- tetragonal LuV2Ni16Sb4 in P42/mnm: ML-r2SCAN bulk modulus 176 GPa